Predictions of a model fitted to DFT for materials that may not exist.

According to ML-DFT (r2SCAN), amorphous SiO2/HfO2 with a mixed-oxide dipole layer (50% Pb, 50% Sr) (remark: a learned potential made the glass; this method failed a lab check; the HfO2 is largely crystalline) has a shift in threshold voltage of -1.103 V.